Surrogate-model predictions

Fm-3m Ag(111) on Pnma BaBr2(001)
functional: ML-estimated r²SCAN+rVV10
remark: this method failed a lab check: work of separation
work of separation (WoS): 0.5 J m⁻²

TiAl(101) on Al-ended AlB2(0001) (aluminium diboride structure)
functional: ML-estimated r²SCAN+rVV10
remark: this method has passed no lab check, and failed one on pairs that react
interfacial cleavage energy: 3.2 J m⁻²